A fitted model's guesses for real and hypothetical materials (not first-principles results)

crystal & space group & system & theory & remark & result \\
\hline
AuAg2La5 & I4/mcm, No. 140 & (211) surface plane & ML-r²SCAN & - & surface energy 0.82 J m⁻² \\
Al2CaS4 & P-3m1, No. 164 & temperature: 300 & ML-r²SCAN & - & κ_L (avg., isotopically pure, 300 K, r2SCAN-BTE) 15.8 W/(m K) \\
amorphous Co51H49 at 2.080 g/cm³ & - & - & ML-r2SCAN+rVV10 & a learned potential made the glass & tensile modulus 149 GPa \\
amorphous Si95Fe5 oxide & - & - & ML-r²SCAN & a learned potential made the glass & static relative permittivity 3.89 \\